Mg4W4Mo3N14 (P-6m2, #187) was studied in ML-r2SCAN, where its bulk modulus K equals 286 GPa.